| compound | symmetry | functional | remark | result |
|---|---|---|---|---|
| monoclinic AgNiIrF6 | P2/c | ML-r²SCAN+U | - | hole effective mass mh* 7.8 m₀ |
| ZnS0.0625Se0.9375/GaAs0.3125P0.6875 on MgTe(001) | - | ML-HSE06+SOC | this method failed a lab check | conduction band offset Ec(second layer) − Ec(first layer) -0.22 eV |